Output of a DFT surrogate for known or invented materials (not first-principles results):

Calculations on Bi2CaO4 (No. 12) with ML-r2SCAN+rVV10 yield a hole mass of 2.07 m_e.

With ML-DFT (r2SCAN), we obtain for Ca7AgZn8O16 (Pmn21) a hole mass of 3.5 m_e.

Calculations on Rb3CaGe2Cl9 (P-3m1) with ML-r2SCAN+rVV10 yield a hole mass of 0.67 m_e.

With ML-DFT (r2SCAN), we obtain for Bi2SO6 (Pca21) a hole mass of 2.54 m_e.

Calculations on MnCaRb2F6 (No. 225) with ML-r2SCAN+U yield a hole mass of 13.3 m_e.

Calculations on GaAs3O9 (No. 9) with ML-DFT (r2SCAN) yield a hole mass of 6.4 m_e.

Calculations on LiAlB2O5 (C2/c) with ML-DFT (r2SCAN) yield a hole mass of 7.2 m_e.

Calculations on AgPO2N2H4 (No. 96) with ML-DFT (r2SCAN) yield a hole mass of 2.04 m_e.

With ML-r2SCAN+rVV10, we obtain for In3Te4Br (No. 9) a hole mass of 0.83 m_e.

Calculations on ZnCdKBr5 (No. 15) with ML-r2SCAN+rVV10 yield a hole mass of 2.65 m_e.

With ML-DFT (r2SCAN), we obtain for ZnSbF5 (No. 14) a hole mass of 3.3 m_e.

Calculations on ReScMnO7 (No. 2) with ML-r2SCAN+U yield a hole mass of 9.5 m_e.

With ML-DFT (r2SCAN), we obtain for NiGeN4 (No. 88) a hole mass of 1.90 m_e.

With ML-r2SCAN+rVV10, we obtain for Ce2H2BrF3 (No. 156) a hole mass of 34 m_e.

With ML-r2SCAN+rVV10, we obtain for Ac2SnCl2 (P-3m1) a hole mass of 1.39 m_e.

Calculations on AgH2P3O9 (No. 2) with ML-DFT (r2SCAN) yield a hole mass of 13.6 m_e.

Calculations on Zr2S13P3 (No. 14) with ML-r2SCAN+U yield a hole mass of 4.7 m_e.

Calculations on Ti5N8 (No. 12) with ML-hybrid DFT (HSE06) yield a hole mass of 0.84 m_e.

With ML-DFT (r2SCAN), we obtain for Pb2SrRa3O6 (No. 10) a hole mass of 1.45 m_e.

Calculations on Mg2NCl (No. 166) with ML-r2SCAN+rVV10 yield a hole mass of 2.63 m_e.

With ML-r2SCAN+U, we obtain for CrP4O12 (No. 2) a hole mass of 9.3 m_e.

Calculations on Sr2YTaO6 (C2/m) with ML-DFT (r2SCAN) yield a hole mass of 3.21 m_e.

Calculations on ordered Cs0.5K0.5NaBiCl5 (No. 2) with ML-r2SCAN+rVV10 yield a hole mass of 4.7 m_e.

With ML-DFT (r2SCAN), we obtain for NaAl(NH2)4 (P21/m) a hole mass of 4.8 m_e.

With ML-r2SCAN+rVV10, we obtain for TlNa3K2Cl6 (No. 12) a hole mass of 2.67 m_e.

With ML-DFT (r2SCAN), we obtain for K3GdGe3O10H2 (No. 62) a hole mass of 16.3 m_e.

Calculations on Pu3V4Co6Sb3O31 (P-1) with ML-r2SCAN+U yield a hole mass of 15.2 m_e.

Calculations on Y6H4AgP3O3 (No. 2) with ML-r2SCAN+rVV10 yield a hole mass of 0.51 m_e.

Calculations on Lu2Ca2NaAsS4 (No. 12) with an ML model of a calculation of effective masses (r2SCAN on HSE06's structure, without spin-orbit coupling) yield a mean hole mass of 0.54 mₑ.

Calculations on HgNaRbF6 (No. 149) with ML-DFT (r2SCAN) yield a hole mass of 33 m_e.

Calculations on GaLaN2 (No. 129) with ML-HSE06 with spin-orbit coupling where it matters, averaged at 300 K, over all directions yield a mean hole mass in HSE06 of 0.81 mₑ.

Calculations on Zn3Cs2Te4 (No. 189) with ML-r2SCAN+rVV10 yield a hole mass of 0.77 m_e.